Surrogate-model predictions

{"formula": "perovskite Ti3AlC(110)/hexagonal YCu5(0001) stack", "xc": "ML-estimated r2SCAN+rVV10", "work of separation per unit area [J m⁻²]": 3.44}
{"formula": "hexagonal MoC(11-20)/tetragonal KAgO(101) stack", "xc": "ML-estimated r2SCAN+rVV10", "remark": "this method failed a lab check: work of separation", "work of separation per unit area [J m⁻²]": 1.48}
{"formula": "cubic V3Ge(100)/monoclinic MgWO4(010) stack", "xc": "ML-estimated r2SCAN+rVV10", "remark": "this method failed a lab check: work of separation", "work of separation per unit area [J m⁻²]": 1.73}
{"formula": "CrB-type NiB(110)/cubic HfO2(110) stack", "xc": "ML-estimated r2SCAN+rVV10", "remark": "this method failed a lab check: work of separation", "work of separation per unit area [J m⁻²]": 1.44}
{"formula": "cubic YSe(100)/tetragonal Zr3Te(110) stack", "xc": "ML-estimated r2SCAN+rVV10", "work of separation per unit area [J m⁻²]": 1.83}
{"formula": "cubic TiN(100)/cubic Cu3NbS4(100) stack", "xc": "ML-estimated r2SCAN+rVV10", "remark": "this method failed a lab check: work of separation", "work of separation per unit area [J m⁻²]": 0.95}
{"formula": "tetragonal Sn(110)/rutile IrO2(110) stack", "xc": "ML-estimated r2SCAN+rVV10", "work of separation per unit area [J m⁻²]": 2.26}
{"formula": "P-3m1 Ta2C(0001) on P2/c InTaO4(110)", "xc": "ML-estimated r2SCAN+rVV10", "remark": "this method failed a lab check: work of separation", "work of separation per unit area [J m⁻²]": 2.72}